Estimated by a model fitted to DFT

monoclinic HfO2, La on Hf's site next to interstitial N / surrogate HSE06 (remark: shallow levels aren't counted) / energy of the 0/-1 transition above the valence band top 2.84 eV
α-quartz SiO2, F interstitial paired with interstitial O / ML-estimated HSE06 (remark: shallow levels aren't counted) / ε(-1/-3) above the valence band maximum 5.3 eV
zinc-blende GaSb in F-43m, vacancy on the antimony site paired with a potassium atom at an interstitial site / surrogate HSE06 (remark: shallow levels aren't counted) / transition level above valence band (-1/-2) 0.72 eV
tetragonal SrTiO3, S-on-O substitution paired with the La-on-Sr substitution at nearest-neighbour distance / estimated HSE06 (remark: shallow levels aren't counted) / thermodynamic charge transition level (+7/+5) from the valence band 1.04 eV
wurtzite GaN, Al_Ga-Si_N complex / ML-predicted HSE06 (remark: shallow levels aren't counted) / E(0/-1) − E_VBM 1.51 eV
ceria (CeO2) in Fm-3m, C in place of one Ce atom next to Ge replacing a Ce atom / ML-predicted HSE06 (remark: shallow levels aren't counted) / ε(+2/+1) referenced to the valence band edge 0.84 eV
4H-SiC, complex of a K_i interstitial and a nitrogen interstitial / ML-estimated HSE06 (remark: shallow levels aren't counted) / thermodynamic +2/+1 level above the valence band 0.47 eV
diamond cubic Si in Fd-3m, complex of a Mn_Si substitution and a Ni atom at an interstitial site / ML-estimated HSE06 (remark: shallow levels aren't counted) / transition level above valence band (+1/0) 0.37 eV
α-Al2O3, nearest-neighbor pair of an O interstitial and the Al vacancy / estimated HSE06 (remark: shallow levels aren't counted) / transition level above valence band (+3/+2) 0.22 eV
rock-salt MgO, Li_Mg substitutional defect in the first coordination shell of a single S atom replacing O / ML-estimated HSE06 (remark: shallow levels aren't counted) / +3/+1 level, VBM-referenced 0.76 eV
monoclinic ZrO2, Sn in place of one Zr atom beside C on the O site / surrogate HSE06 (remark: shallow levels aren't counted) / transition level for +2/-2 relative to the VBM 3.06 eV
wurtzite ZnO, Sn_Zn-Ni_i pair / ML-HSE06 (remark: shallow levels aren't counted) / (+4/+3) level measured from the valence band maximum 0.12 eV
Hf0.5Zr0.5O2 in hafnia's polar orthorhombic form, with Hf and Zr in alternate (001) planes, substitutional W on the Zr site immediately neighbouring one N atom in place of a host O atom / ML-predicted HSE06 (remark: shallow levels aren't counted) / position of the -1/-2 level above the VBM 5.04 eV
2H-MoS2, nearest-neighbor pair of Ti at a Mo site and Sc in place of one Mo atom / surrogate HSE06 (remark: shallow levels aren't counted) / -2/-3 level, VBM-referenced 1.12 eV
cubic BAs in F-43m, In on B's site next to Nb on B's site / ML-predicted HSE06 (remark: shallow levels aren't counted) / +2/+1 ionization level above the VBM 0.5 eV
zinc-blende GaP in F-43m, nearest-neighbour pair of the Ca-on-Ga substitution and Ca on the Ga sublattice / estimated HSE06 (remark: shallow levels aren't counted) / energy of the -1/-2 transition above the valence band top 0.36 eV
zinc-blende ZnTe, complex of S replacing a Te atom and a Be atom at an interstitial site / ML-HSE06 (remark: shallow levels aren't counted) / +2/0 level relative to the VBM 1.29 eV
h-BN, Si at a site normally held by N immediately neighbouring Ag on the B sublattice / ML-estimated HSE06 (remark: shallow levels aren't counted) / transition level above valence band (-1/-2) 4.86 eV
zinc-blende GaAs, substitutional Zr on the Ga site in the first coordination shell of the H interstitial / surrogate HSE06 (remark: shallow levels aren't counted) / (+2/0) level measured from the valence band maximum 0.39 eV
diamond, complex of N substituting for C and Pd on the C site / estimated HSE06 (remark: shallow levels aren't counted) / +1/0 charge-state transition energy above the VBM 1.63 eV
germanium, complex of Au on the Ge site and a P_Ge substitution / surrogate HSE06 (remark: shallow levels aren't counted) / 0/-1 level relative to the VBM 0.44 eV
anatase TiO2, one S atom in place of a host O atom directly beside one Zr atom in place of a host Ti atom / surrogate HSE06 (remark: shallow levels aren't counted) / +8/+6 charge-state transition energy above the VBM 1.16 eV
HfSiO4 in I41/amd, first-neighbour pair formed by an interstitial Fe atom and the Sr-on-Si substitution / ML-predicted HSE06 (remark: shallow levels aren't counted) / -1/-2 ionization level above the VBM 5.18 eV
SiGe, ordered as zinc blende (the real alloy is random), Al-on-Si substitution next to an extra C atom between lattice sites / ML-HSE06 (remark: shallow levels aren't counted) / transition level above valence band (0/-1) 0.47 eV
β-Si3N4 in P63/m, Al on Si's site next to Al on Si's site / surrogate HSE06 (remark: shallow levels aren't counted) / (0/-1) level measured from the valence band maximum 0.67 eV
sinoite (Si2N2O), Y substituting for Si and the Sn_Si substitutional defect side by side / estimated HSE06 (remark: shallow levels aren't counted) / transition level above valence band (0/-1) 1.53 eV
hexagonal La2O3, P substituting for La with one H atom in an interstitial position as its nearest neighbour / ML-estimated HSE06 (remark: shallow levels aren't counted) / thermodynamic +3/+1 level above the valence band 2.87 eV
rutile GeO2, nearest-neighbor pair of a hydrogen atom at an interstitial site and a hydrogen interstitial / surrogate HSE06 (remark: shallow levels aren't counted) / (+2/0) level measured from the valence band maximum 3.52 eV
tungstenite (WS2) in P63/mmc, Ba_W-O_S complex / ML-estimated HSE06 (remark: shallow levels aren't counted) / (-1/-2) level measured from the valence band maximum 0.84 eV
sphalerite-type CdTe, P occupying one Te site directly beside K occupying one Cd site / ML-estimated HSE06 (remark: shallow levels aren't counted) / transition level above valence band (0/-2) 0.62 eV
zircon-type ZrSiO4, nearest-neighbour pair of Ga occupying one Si site and La occupying one Zr site / ML-predicted HSE06 (remark: shallow levels aren't counted) / -1/-2 ionization level above the VBM 1.18 eV
bixbyite Sc2O3, Nb replacing a Sc atom next to S on the O site / ML-predicted HSE06 (remark: shallow levels aren't counted) / transition level for +1/0 relative to the VBM 4.11 eV